Surrogate-model predictions

| formula | space group | system | method | remark | result |
|---|---|---|---|---|---|
| m-HfO2 | - | Cu at an interstitial site adjacent to N at an interstitial site (Cu_i–N_i) | surrogate hybrid DFT (HSE06) | - | binding energy Eb (positive means attraction) for Cu_i (q = +1) + N_i (q = 0) -> (Cu_i-N_i) (q = +1) 0.82 eV |
| β-Ga2O3 | C2/m | Ge on Ga's site next to interstitial N | estimated hybrid DFT (HSE06) | - | binding energy Eb (positive means attraction) for Ge_Ga (q = +1) + N_i (q = -1) -> (Ge_Ga-N_i) (q = 0) 0.63 eV |
| bixbyite In2O3 | Ia-3 | Mg replacing In adjacent to N at an interstitial site (Mg_In–N_i) | ML-predicted hybrid DFT (HSE06) | - | binding energy Eb (positive means attraction) for neutral defects 2.3 eV |
| AlN | - | Br replacing N adjacent to Mn replacing Al (Br_N–Mn_Al) | surrogate hybrid DFT (HSE06) | shallow levels aren't counted | (+2/+3) CTL above the VBM 0.07 eV |
| InGaZnO4 | P2/m | Ti replacing In adjacent to F at an interstitial site (Ti_In–F_i), compositionally ordered alloy | ML-predicted hybrid DFT (HSE06) | - | binding energy Eb (positive means attraction) for Ti_In (q = +1) + F_i (q = -1) -> (Ti_In-F_i) (q = 0) 0.53 eV |
| 2H-MoS2 | P6_3/mmc | In replacing Mo adjacent to Ti replacing Mo (In_Mo–Ti_Mo) | surrogate hybrid DFT (HSE06) | shallow levels aren't counted | (-3/-2) CTL below the CBM 0.46 eV |
| ZnTe | - | O replacing Te adjacent to Sb replacing Zn (O_Te–Sb_Zn) | estimated hybrid DFT (HSE06) | shallow levels aren't counted | (0/+1) CTL above the VBM 1.27 eV |
| GaP | - | migration of the B interstitial, triply positive | ML-estimated DFT (r2SCAN) | - | migration barrier 1.28 eV |